Estimates, from a fitted model

# ML-estimated enthalpy of formation [eV/atom]; ML-estimated volume per atom V₀ [Å³]; ML-estimated bulk modulus B [GPa]; ML-estimated Debye temperature θ_D [kelvin]
BrCl3: -0.15 28.9 7.0 140
V3Ru5 intermetallic: -0.18 13.57 262 413
ScPt5 intermetallic: -0.55 16.49 217 276
V1.4Pt1.6 intermetallic: -0.46 14.21 244 379
hexagonal Na0.7Mg0.5Co0.5O2 (sodium magnesium cobalt oxide) (P6_3/mmc): -1.8 12.28 61 426
Rb4PbO4 (rubidium lead oxide): -1.4 23.1 31.4 180
La3PO3 (C2/m): -3.2 20.1 91 310
GdLuCo3Pb2 intermetallic: -0.31 19.33 93 236